Machine-learning estimates, not calculations

estimated HSE06 hybrid DFT predicts that the potassium–lanthanum complex (K_Hf–La_Hf) in m-hafnium oxide has a binding energy (positive if they attract) (between neutral defects) of 0.89 eV.
ML-predicted HSE06 hybrid DFT gives the tantalum–yttrium complex (Ta_Al–Y_Al) in sapphire (alumina) a binding energy (positive if they attract) (Ta_Al(-2) + Y_Al(0) → Ta_Al–Y_Al(-2)) of 0.83 eV.